Q: What does ML-r2SCAN+U give for Sr2FeAsO6 [P4mm]?
A: The shear wave velocity is 3.7 km s⁻¹.

Q: What does ML-r2SCAN+rVV10 give for C₉H₂₄Ga₂N₂ [P2/c, #13]?
A: The shear wave velocity is 1.8 km s⁻¹.

Task: estimate the ML-DFT (r2SCAN) result for ordered Mg₀.₆₂₅Zn₀.₃₇₅ [P6₃/mcm, #193].
Answer: shear wave velocity 3.0 km s⁻¹

Q: What does ML-DFT (r2SCAN) give for CaMgPtGa [C2/m]?
A: The shear wave velocity is 2.1 km s⁻¹.

Task: estimate the ML-DFT (r2SCAN) result for Sr₈CuIn₂ [C2/m, #12].
Answer: shear wave velocity 1.7 km s⁻¹

Q: What does ML-DFT (r2SCAN) give for La3Y3Al4Zn4Sn8 [P4/nmm]?
A: The shear wave velocity is 2.5 km s⁻¹.

Q: What does ML-DFT (r2SCAN) give for Mg₄TaRh₅ [P6₃mc, #186]?
A: The shear wave velocity is 2.8 km s⁻¹.

Q: What does ML-DFT (r2SCAN) give for Ag₂Al₂Te₃S [C2/c, #15]?
A: The shear wave velocity is 1.8 km s⁻¹.

Task: estimate the ML-r2SCAN+rVV10 result for SnSb₂Te [R3m, #160].
Answer: shear wave velocity 1.7 km s⁻¹

Q: What does ML-DFT (r2SCAN) give for Ba₃WN₄ [Pmn2₁, #31]?
A: The shear wave velocity is 1.4 km s⁻¹.

Task: estimate the ML-DFT (r2SCAN) result for Ba₂Au₃Pb₅ [Ibam, #72].
Answer: shear wave velocity 1.15 km s⁻¹

Task: estimate the ML-DFT (r2SCAN) result for BaLaPt2Al4 [Amm2].
Answer: shear wave velocity 2.2 km s⁻¹

Task: estimate the ML-r2SCAN+rVV10 result for MgMoO₄ [R3̄, #148].
Answer: shear wave velocity 2.7 km s⁻¹

Q: What does ML-DFT (r2SCAN) give for Li₂CaGd₂In₆Co [Cmcm, #63]?
A: The shear wave velocity is 2.3 km s⁻¹.

Q: What does ML-DFT (r2SCAN) give for Ag₃HfCl₈ [P4₂/mmc, #131]?
A: The shear wave velocity is 1.3 km s⁻¹.

Task: estimate the ML-DFT (r2SCAN) result for La₃InO₆ [Cmc2₁, #36].
Answer: shear wave velocity 2.6 km s⁻¹